Machine-learning estimates:

Calculations on Cu vacancy diffusion in Nd$_{4}$Dy$_{2}$Cu$_{3}$Si$_{12}$O$_{36}$ (space group P1) (ion charge: 2, path: the easiest) with ML-HSE06 on a learned potential's paths yield a migration barrier of 1.9 eV.